Learned estimates of DFT results for materials that may not exist (not first-principles results):

When tetragonal Li2Nb20O17 (#139) is calculated with ML-r²SCAN, the K0 is 228 GPa.
We ran ML-GGA-PBEsol on hexagonal TbSb3B2 (#191) and found that its K0 is 66 GPa.
We ran ML-r²SCAN on Ru2TaSn (I4/mmm) and found that its K0 is 246 GPa.
We ran ML-r2SCAN+rVV10 on Be3Bi2P4 (P21/m) and found that its K0 is 60 GPa.
When tetragonal La2InGa2 (#115) is calculated with ML-r²SCAN, the K0 is 57 GPa.
We ran ML-r²SCAN on YErCu4As4 (Cmmm) and found that its K0 is 99 GPa.
We ran ML-r²SCAN on cubic CsIn3F10 (#225) and found that its K0 is 75 GPa.
We ran ML-r²SCAN on hexagonal SrRe3N6 (#193) and found that its K0 is 146 GPa.